Approximate values: calculated results with some random noise added.

The approximate DFT (r2SCAN) result for the segregation energy per defect of a Σ3(111) grain boundary in Ir with H in hole 1 is about -0.6 eV.
Based on approximate hybrid DFT (HSE06), the binding energy for neutral defects (positive if bound) for N on O's site next to Sn on Ga's site in β-Ga2O3 (C2/m) is estimated at about 2.68 eV.
The E_seg relative to the bulk for tin replacing silicon at site 3 (surrounded by 3 Ti and 3 Si) in atomic plane 1 of sample 23 of an amorphous Ti0.50Si0.50 contact on silicon, according to approximate r²SCAN (VASP, relaxed), is about -0.44 eV.
Note on Fe migration by the vacancy mechanism in GaN (P63mc, wurtzite, on Ga's site, paired with a vacancy of Ga, charge -3, unpaired electrons: 5): E_mig within the (0 0 1) plane with approximate hybrid DFT (HSE06) is about 2.6 eV.
For the charge-state transition level (0/-) under the CBM for the (Lu_Hf–Si_Hf) defect complex in m-HfO2, the approximate hybrid DFT (HSE06) value is about 4.52 eV.
Approximate r²SCAN+rVV10 with HSE06 band edges valence-band offset (HfSSe minus MoSSe) for the MoSSe/HfSSe vdW heterojunction (remark: this method failed a lab check: barrier for holes): -0.59 eV.
With exchange and correlation described by approximate hybrid DFT (HSE06), the barrier to long-range migration in three dimensions for migration of the ruthenium interstitial in zinc-blende GaP (+2 charge state) (remark: At the highest saddle the closed shell isn't the lowest electronic state; If the spin changes on the way, to 2 unpaired electrons, the barrier in r2SCAN in the smaller cell could be as low as 1.57 eV) is 1.6 eV.
In the case of migration of the Si_Hf–Va_Hf pair in monoclinic HfO2 (-4 charge state), the peak energy of the highest guest-atom jump from approximate hybrid DFT (HSE06) is about 3.65 eV.
Note that the approximate LDA (VASP, on a learned potential's structure) segregation energy per defect for the second variant of the (10-15) grain boundary in ruthenium with sulfur occupying interstice 1 is about -2.3 eV.
According to approximate hybrid DFT (HSE06), the interface segregation energy E_seg with respect to bulk Ge for the Ge/Si(001) heterojunction with Se on an interfacial Ge or Si site (sheet concentration of 1.69×10¹⁴ atoms/cm²) equals about 0.0 eV.
With approximate DFT (r2SCAN), the upper bound on the 3D migration barrier for Be migration by the vacancy mechanism in Ga2O3 (C2/m, β-phase, on Ga's site, paired with a vacancy of Ga, charge -4) (remark: The guest and the vacancy have formal charges of one sign, so they may repel, and be kept together only by the definition) is about 2.4 eV.
For Be on In's site next to Be on In's site in zinc-blende InP (F-43m), the lowest obtained energy ΔE_min at 5.91 Å defect spacing and charge -2, measured from the closest-pair configuration expected from approximate DFT (r2SCAN) is -0.3 eV.
Checked the approximate hybrid DFT (HSE06) binding energy for Fermi level at the conduction band minimum (positive if bound) for Li on Zn's site next to Li on Zn's site in InGaZnO4 (P2/m, an ordered alloy) and got -0.3 eV.
Going by approximate hybrid DFT (HSE06), the relative energy (Ge site in the 2nd Ge atomic layer vs. main interface site) for the Ge/Si(110) heterojunction with Pb on an interfacial Ge or Si site (sheet concentration of 1.59×10¹⁴ atoms/cm²) should be 0.09 eV.
Result for Si on Hf's site next to Y on Hf's site in HfSiO4 (I41/amd), approximate hybrid DFT (HSE06) level, charge-state transition level (-/2-) referenced to the VBM: 5.50 eV.
We consider the (Si_B–Si_B) defect complex in zinc-blende BN, for which the approximate PBE0 binding energy for Si_B^- + Si_B^+ -> (Si_B–Si_B)^0 (positive if bound) is about 2.10 eV.
In the case of the (C_O–Ca_Hf) defect complex in baddeleyite-type HfO2 (remark: the host may rearrange around C_O–Ca_Hf(+1)), the charge-state transition level (+/0) referenced to the VBM from approximate DFT (r2SCAN) is about 2.2 eV.
